Estimated by a model fitted to DFT

Crystal & Method & Remark & Work of separation W_sep [J/m²] \\
\hline
cubic MgSe(100) with a bcc W(111) overlayer & surrogate r2SCAN+rVV10 & this method failed a lab check: work of separation & 1.8 \\
P63/mmc La(0001) on R-3c Ga2O3(0001) & surrogate r2SCAN+rVV10 & this method failed a lab check: work of separation & 2.5 \\
hexagonal Cr2AlC(0001) with an antiperovskite Ti3AlN(110) overlayer & surrogate r2SCAN+rVV10 & - & 4.9 \\
P-3m1 TiSe2(0001) on I-42d AgAlTe2(101) & surrogate r2SCAN+rVV10 & this method failed a lab check: work of separation & 0.2 \\